Estimates, from a fitted model

Columns: ML-estimated low-frequency dielectric constant; ML-estimated bandgap [electronvolts]; ML-estimated high-frequency dielectric constant
Sr3MgO4: 13.3, 5.39, 3.41
CaSn(SiO3)3: 7.5, 6.15, 2.69
CaTi2O5 (Cmcm): 31.3, 3.31, 4.67
ErZrNbO6: 24.3, 4.16, 4.68
Cr2Ni3Si3O12: 8.8, 3.45, 3.71
Pr2MnTiO6: 30.6, 1.86, 4.81
La2GdTa3RuO14: 30.1, 2.44, 5.0
RhAlF6: 4.97, 3.88, 2.54
Ga2SnCl6O: 8.4, 4.26, 3.19
TiNbAlO6 (P42/mnm): 34.7, 3.31, 5.2
EuNb5O14: 52, 3.17, 5.5
Sr2CuGe2O7: 8.8, 2.98, 3.02
LiEr2AlO5: 14.4, 6.21, 3.54
NaSb2O5 (Pmmn): 11.5, 3.19, 3.56
HfMgTa2O8: 22.0, 4.63, 4.35
Ca5ZrNb4O17: 37.5, 4.09, 4.41
NiSiV2O8 (C2/m): 9.2, 2.20, 4.23
Be0.17Mg0.83O: 9.9, 7.74, 2.98
PbBrI (Pnma): 31.5, 2.95, 6.7
Cs3AsMo3O13: 9.0, 3.27, 3.18
Sr3MnNb2O9: 40.5, 2.41, 4.54
Pr2AlCoO6 (Pnma): 18.4, 2.36, 4.77
SrLi2GeO4: 9.5, 5.73, 3.07
MgZrP2O8 (P2/c): 8.5, 5.94, 2.99